Surrogate-model predictions

| Compound | Functional | Remark | Result |
|---|---|---|---|
| cubic Ge(111) with a MgCu2-type YNi2(110) overlayer | ML-r2SCAN+rVV10 | this method failed a lab check: work of separation | separation work 3.09 J m-2 |
| orthorhombic GeSe(100) with an AlB2-type ThNi2(10-10) overlayer | ML-r2SCAN+rVV10 | this method failed a lab check: work of separation | separation work 2.47 J m-2 |
| cubic ScAl3(110) with a delafossite PtCoO2(01-12) overlayer | ML-r2SCAN+rVV10 | - | separation work 2.93 J m-2 |
| hexagonal Ti(10-10) with a cubic ScAs(100) overlayer | ML-r2SCAN+rVV10 | - | separation work 2.56 J m-2 |
| I4/mcm Ta2Si(112) on Fm-3m NiSi2(111) | ML-r2SCAN+rVV10 | - | separation work 3.61 J m-2 |
| Im-3m Fe(100) on F-43m CuI(100) | ML-r2SCAN+rVV10 | this method failed a lab check: work of separation | separation work 1.2 J m-2 |
| tetragonal CdSiAs2(110) with a tetragonal NbAs(001) overlayer | ML-r2SCAN+rVV10 | this method failed a lab check: work of separation | separation work 3.01 J m-2 |
| trigonal MgCl2(0001) with a hexagonal VB2(10-11) overlayer | ML-r2SCAN+rVV10 | this method failed a lab check: work of separation | separation work 0.26 J m-2 |
| Im-3m V(100) on P4/mmm NbRu(110) | ML-r2SCAN+rVV10 | - | separation work 4.91 J m-2 |
| face-centered cubic Au(100) with a rutile-type IrO2(101) overlayer | ML-r2SCAN+rVV10 | - | separation work 1.47 J m-2 |
| cubic BaNbO3(100) with a hexagonal VB2(10-11) overlayer | ML-r2SCAN+rVV10 | - | separation work 2.11 J m-2 |
| face-centered cubic Al(110) with a cubic MgPd(110) overlayer | ML-r2SCAN+rVV10 | - | separation work 2.27 J m-2 |
| hexagonal TaB2(0001) with a cubic ScPt(111) overlayer | ML-r2SCAN+rVV10 | - | separation work 3.69 J m-2 |
| rhombohedral RbTbSe2(0001) with a hexagonal MoP(10-11) overlayer | ML-r2SCAN+rVV10 | this method failed a lab check: work of separation | separation work 0.44 J m-2 |
| cubic Cu3NbS4(100) with a tetragonal MnAl(001) overlayer | ML-r2SCAN+rVV10 | this method failed a lab check: work of separation | separation work 1.62 J m-2 |
| cubic KMgF3(100) with a tetragonal AlInAs2(100) [zincblende (110)] overlayer | ML-r2SCAN+rVV10 | - | separation work 0.46 J m-2 |
| cubic K2O(110) with a cubic ZrMo2(110) overlayer | ML-r2SCAN+rVV10 | this method failed a lab check: work of separation | separation work 2.17 J m-2 |
| Pnma MoGe2(100) on I4/mmm Th2N2Te(101) | ML-r2SCAN+rVV10 | this method failed a lab check: work of separation | separation work 1.23 J m-2 |
| hexagonal TiB2(0001) with a hexagonal Pm(0001) overlayer | ML-r2SCAN+rVV10 | - | separation work 3.94 J m-2 |
| cubic SiC2N4(110) with a tetragonal AlInP2(100) [zincblende (110)] overlayer | ML-r2SCAN+rVV10 | - | separation work 0.54 J m-2 |
| MAX-phase Ti2GaN(0001) with an orthorhombic MoGe2(101) overlayer | ML-r2SCAN+rVV10 | - | separation work 4.13 J m-2 |
| monoclinic MgGeO3(110) with a hexagonal NbN(10-12) overlayer | ML-r2SCAN+rVV10 | this method failed a lab check: work of separation | separation work 2.1 J m-2 |
| cubic KZnF3(110) with a SiO2(100) (P41212) overlayer | ML-r2SCAN+rVV10 | - | separation work 2.23 J m-2 |
| Ca(001) on C-ended Ti3AlC(111) (antiperovskite structure) | ML-r2SCAN+rVV10 | this method has passed no lab check, and failed one on pairs that react | ideal work of separation (W_sep) 2.32 J m-2 |